However they are worded, all statements below give machine-learned estimates of the named method's results, not calculations or measurements. Some random noise has been added.

Checked the estimated r2SCAN relaxed separation work (lower of the values for leaving the impurity on the film or on the substrate) for a layer of Pb(111) on a substrate of Pb-ended PbTiO3(100) (tetragonal perovskite structure) with F at a dose of 1.3e15 cm^-2 sandwiched between them (remark: not checked against measurements) and got 0.2 J/m2.
Based on estimated r2SCAN+rVV10, the relaxed separation work (lower of the values for leaving the impurity on the film or on the substrate) for the Ir(001)/wurtzite-type ZnO(10-10) interface with 11.9 Al atoms per square nanometre (remark: this method failed a lab check: a work of adhesion's change between two substrates) is estimated at about 2.94 J/m2.
As for SiO2(001) (α-cristobalite structure) coated with Ag(111), with a sheet density of 1.2e15 O atoms per cm² at the boundary (remark: this method failed a lab check: a work of adhesion's change between two substrates), the work of separation after relaxation with estimated r2SCAN+rVV10 comes out at 1.8 J/m².
Estimated r2SCAN puts the relaxed separation work (lower of the values for leaving the impurity on the film or on the substrate) for an overlayer of TiAl(101) on Ti-ended Ti5Si3(0001) (Mn5Si3 structure) with P at a coverage of 2/3 ML at the buried interface (remark: not checked against measurements) at 2.7 J/m².
The entry for Rh(001) on MoN(10-11) (δ-MoN structure) with O at an areal density of 10.5 nm^-2 between them (remark: this method has passed no lab check, and failed one on pairs that react) records the estimated r2SCAN+rVV10 work of separation (relaxed separated slabs minus the joined interface, per unit area, with the impurity on its preferred side) as 1.9 J/m².
With the estimated r2SCAN+rVV10 functional, the relaxed film-substrate work of separation for NaF(001) (rock salt structure) covered first with 6.0e14 atoms/cm² of C and then with W(110) (remark: this method failed a lab check: a work of adhesion's change between two substrates) works out to 0.4 J/m2.
The estimated r2SCAN functional places the interfacial work of separation (both surfaces relaxed, impurity retained by the one that binds it more strongly) for an interface holding H at 12.7 atoms per nm² between W(110) and HfN(110) (rock salt structure) (remark: not checked against measurements) at about 2.6 J/m².
For Sb(0001) on Nb-ended aluminium diboride-type NbB2(0001) with a sheet density of 9.2e14 F atoms per cm² where the two meet (remark: this method has passed no lab check, and failed one on pairs that react), we find the estimated r2SCAN+rVV10 impurity-modified work of separation to be 0.42 J/m².
